Estimates, from a fitted model

For each compound: ML-estimated atomic volume Ω [Å³]; ML-estimated heat of formation [eV per atom]; ML-estimated thermal conductivity [W/mK]; ML-estimated modulus of rigidity [GPa]; ML-estimated Debye temperature θ_D [K]
RbGdV₄O₁₂ = 15.28 -2.64 2.28 25 327
BrTe = 33.5 -0.25 1.02 8 136
LuPt₂Pb = 19.82 -0.85 22.3 42 194
WBr₄O = 27.3 -0.96 1.00 9 132
Ga₂PdSe₄ = 23.7 -0.66 2.61 20 214
Si5H6C4N2F10 = 12.98 -1.78 2.88 8 274
Cs₃Hf₄Ag₂H₂₃ = 12.63 -0.27 1.42 15 225
LaPtCu = 20.8 -0.72 22.1 23 183
CaP₀.₀₈S₀.₉₂CO₅ = 13.24 -2.03 2.57 20 380
HMo₃As₂O₁₄ = 13.10 -1.68 2.45 28 354
RbMnAlF₆ = 14.00 -3.45 1.93 32 388
Na₅GeP₃ [Pnma] = 23.0 -0.52 1.76 17 325
Cs4ZnAs14 = 32.7 -0.33 0.77 10 161
Li₆C₂O₇ = 9.51 -2.13 3.21 30 577
CoTe8H8F4O8 = 15.32 -1.01 1.04 13 215
Tl2Si2S5 = 25.7 -0.73 0.95 10 168